Estimates, from a fitted model

# ML-estimated high-frequency permittivity; ML-estimated Young's modulus E [GPa]; ML-estimated bulk modulus [gigapascals]; ML-estimated static dielectric constant; ML-estimated thermal conductivity λ [W/mK]
BNHCl, 2.7 23.1 14.6 3.93 4.3
EuS₄Tm₂, 6.1 92 72 14.1 1.6
CdB₂O₄, 3.0 170 159 7.6 6.7
GaSi3N5, 4.1 312 209 8.7 25
Sr₃Mg₁₅GaSb₁₃, 10 51 39.3 20.5 1.6
W₃Sn₄I₂₂S₂, 7.1 18.0 13.2 12.3 0.48
LuSnCl₅, 3.9 27.8 23.5 12.4 0.69
Ge₂Sb₂Te₄S, 32 49.5 39.4 112 0.50
Rb₃AgBr₄, 2.7 18.8 16.1 6.1 0.63
Ba₂Mn₂Fe₁₂O₂₂, 5.2 147 146 17.1 4.4
MnMg(CO₃)₂, 2.9 131 112 7.5 4.7
FeIn₂O₄, 4.2 143 164 11.6 7.4
Pb₃MgSb₂O₉, 5.1 134 104 47.2 1.8
SrPr₀.₁La₀.₉GaO₄, 4.0 159 128 22.3 2.2
Al0.41Ga0.513In0.05NTi0.027, 4.8 266 190 10.5 15
RbNdTa₂O₇, 3.9 151 91 41.7 1.5